Estimates, from a fitted model

# ML-estimated ΔH_f [eV/at.]; ML-estimated Debye characteristic temperature [K]; ML-estimated thermal conductivity κ [W/(m K)]; ML-estimated bulk modulus [GPa]
YSI = -2.09, 182, 2.26, 23.0
BiS₀.₃Se₀.₇I = -0.37, 130, 0.58, 23.3
Co₂In₃ = -0.03, 299, 18.1, 112
Fe₃Br₇ = -0.78, 150, 1.94, 17.0
SnBr = -0.61, 143, 0.86, 20.0
Ag3As = 0.03, 195, 20.9, 86
BaRbF₃ = -3.64, 245, 1.89, 38.0
Au₆Hg₂ = -0.01, 135, 56, 124